Estimates, from a fitted model

# ML-estimated bulk modulus [gigapascals]
BiSeCl (bismuth selenochloride) | 30.0
Ti0.1632Nb0.0068Ta0.79V0.04C | 321
Ba-Sc compound Ba2Sc | 13.9
CaB4O6F2 | 69
lithium magnesium fluoride LiMgF3 | 85
LaSiPd3 | 113
ScGeTe3 | 32.0
MgP4Ru6 | 219